Values estimated by a neural network:

LaPt3Ge (P4mm), (101) surface | ML-r2SCAN+rVV10 | surface energy σ 1.50 J/m2
In<sub>3</sub>Pt<sub>8</sub>Rh<sub>4</sub>SnTa(0 0 1) slab (No. 123) | ML-r2SCAN+rVV10 | surface energy σ 2.01 J/m2
Ca<sub>8</sub>Hf<sub>3</sub>O<sub>27</sub>PbV<sub>6</sub>(21-31) slab (No. 162) | ML-r2SCAN | surface energy σ 1.09 J/m2
Co<sub>3</sub>Mg<sub>3</sub>Sc<sub>2</sub>(1 1 2) slab (No. 123) | ML-r2SCAN | surface energy σ 1.35 J/m2